# Properties predicted by machine learning for known or invented materials (not first-principles results)

Compound & Space group & Case & Functional & Result \\
\hline
TmLuO₂(O₂) & P2₁/m, No. 11 & - & ML-r2SCAN meta-GGA & effective mass of holes 2.0 m_e \\
Na₂ReO₃ & P6₃/mcm, No. 193 & (112̄2) surface & ML-r2SCAN meta-GGA & E_vac − E_VBM 3.3 eV \\